Machine-learning estimates, not calculations

The Ni_i defect next to Si occupying one Ga site in wurtzite GaN [P63mc] was studied in estimated HSE06, where its binding energy (positive if they attract) (Fermi level at mid-gap) equals -0.23 eV.